InCd2AgS4 (space group I-42m, #121), substitutional Ga on the In site, in the growth that favours it most | ML-r2SCAN+rVV10 with HSE06 band edges (remark: further charges may be stable) | formation energy with the Fermi level at midgap 0.0 eV
Tm3GeB2Sb3O16 (space group P-1, #2) | ML-DFT-HSE06 | high-frequency relative permittivity 3.8